Rough figures, taken from calculations and perturbed at random

| crystal | symmetry | case | functional | result |
|---|---|---|---|---|
| monoclinic HfO2 | - | Br_i in charge state +1 | approximate r2SCAN | rate-limiting migration barrier (within the (1 0 0) plane) 1.82 eV |
| rutile GeO2 | - | interstitial Br atom, q = +1 | approximate r2SCAN | migration barrier (along [0 0 1]) 0.5 eV |
| MgO | Fm-3m | Zn migration by the interstitial mechanism, rock-salt, charge 0 | approximate HSE06 | migration energy (in all three dimensions) 0.73 eV |
| GaP | - | diffusing H interstitials with charge +1, zinc-blende | approximate r2SCAN | hopping barrier for long-range diffusion (in all three dimensions) 1.11 eV |